Rough figures, taken from calculations and perturbed at random

## HfO2 (space group Pca21), single H interstitial in the first coordination shell of one F atom in place of a host O atom
approximate HSE06 results
ε(0/-2) − E_V: 5.22 eV